Estimated by a model fitted to DFT

I4/mcm Ta2Si(101) on P4/nmm Ba2OTe(001) was studied in ML-estimated r²SCAN+rVV10 (remark: this method failed a lab check: work of separation), where its work of separation equals 0.97 J/m².
Within ML-estimated r²SCAN+rVV10, hexagonal Cr2AlC(0001)/TiSi2(010) [Fddd] is found to have a work of separation of 4.75 J/m².
tetragonal Mo3B2(110)/tetragonal CuInSe2(101) was studied in ML-estimated r²SCAN+rVV10 (remark: this method failed a lab check: work of separation), where its work of separation equals 2.77 J/m².
Within ML-estimated r²SCAN+rVV10, cubic LaSb(100)/rhombohedral PdCoO2(0001) is found to have a work of separation of 3.21 J/m².
Within ML-estimated r²SCAN+rVV10, H-phase Ti2AlN(0001)/α-Li2O(111) (remark: this method failed a lab check: work of separation) is found to have a work of separation of 0.76 J/m².
Within ML-estimated r²SCAN+rVV10, an Al(001) coating on La-terminated La2SiO5(010) (remark: this method failed a lab check: a work of adhesion's change between two substrates) is found to have a work of separation of 1.08 J/m².
FeSi-type PdGa(100)/rhombohedral SrZrN2(10-14) was studied in ML-estimated r²SCAN+rVV10 (remark: this method failed a lab check: work of separation), where its work of separation equals 1.55 J/m².
Within ML-estimated r²SCAN+rVV10, C2/m NbTe2(10-1) on Pa-3 MgTe2(100) (remark: this method failed a lab check: work of separation) is found to have a work of separation of 0.24 J/m².